## Mn8H7O2RbTe in #14
ML-r2SCAN+rVV10 results
bulk elastic modulus: 31.3 GPa

## Sr6HfO8 in #225
ML-r2SCAN+rVV10 results
bulk elastic modulus: 95 GPa

## In8CoSc2 in C2/m
ML-DFT (r2SCAN) results
bulk elastic modulus: 62 GPa

## Zr3Co5B2 in #127
ML-DFT (r2SCAN) results
bulk elastic modulus: 192 GPa